Learned estimates of DFT results for possibly hypothetical materials (not simulated directly):

ML-DFT (r2SCAN) gives Ac₂Co₃Fe₃Si₈Th₂ in Cmcm, No. 63 a formation energy of -0.57 eV per atom.
ML-r2SCAN+rVV10 gives a (111) slab of Br₄CoCr₇I₄S₈ in P-1, No. 2 an ionization potential of 5.91 eV.
ML-DFT (r2SCAN) predicts that the ditungsten boride/zinc selenide (001) contact has an interface energy of 2.16 J/m².
ML-DFT (r2SCAN) gives the Br impurity in Ni at T = 900 K a free energy of segregation to grain boundaries of -1.23 eV.
ML-r2SCAN+rVV10 with HSE06 band edges predicts that rhombohedral MgAl₂Se₄ (0001) on trigonal silica (10-11), fit 4 has a valence offset (film less substrate) of 4.10 eV.
ML-r2SCAN+rVV10 with HSE06 band edges gives tin (100) on a polar orthorhombic hafnia-type zirconia (210) substrate an electron barrier of 1.83 eV.
ML-r2SCAN+rVV10 gives Hf3TiIn4Si6Te2 in Amm2 a bulk modulus of 73 GPa.
ML-DFT (r2SCAN) predicts that the (101) surface of CaTm2Te4 in Pnma has a surface energy of 0.55 J/m².
ML-DFT (r2SCAN) gives Bi₂MgO₆Zr in R3, No. 146 a mean electron effective mass of 0.72 electron masses.
ML-r2SCAN, quasi-harmonic to first order gives N₄Si₃ in P-43m, No. 215 a mean linear thermal expansion at 300 K by r2SCAN of 1.6 10⁻⁶/K.
an ML model of a dielectric-dependent hybrid+SOC predicts that the lanthanum scandate/LaIn₀.₅Lu₀.₅O₃ interface, (001) orientation, at the in-plane lattice constant of SrTiO₃ (remark: this method failed a lab check) has a hole barrier from the first layer into the second of -0.31 eV.
ML-r2SCAN with HSE06's shift gives amorphous SnO₂–ZrO₂ (87 mol% SnO₂, 13 mol% ZrO₂) (remark: a learned potential made the glass; this method failed a lab check) an estimated Tauc gap of 2.63 eV.
ML-DFT (r2SCAN) gives Rh4PtCu in P4/mmm a bulk modulus of 256 GPa.
ML-hybrid DFT (HSE06) predicts that Cl_S in AlS₃Si in Cmc2₁, No. 36 (remark: further charges may be stable) has a transition level above valence band (+1/0) of 2.03 eV.
an ML model of the study of adsorption in HSE06 (starting from r2SCAN's structures) gives the (120) surface of Ir6Ge in Pmc21 an adsorption energy of CO by HSE06 of -2.26 eV.
ML-DFT (r2SCAN) gives a (110) slab of C₂Ni₃Ta₆V₃ in Imm2, No. 44 a work function of 4.11 eV.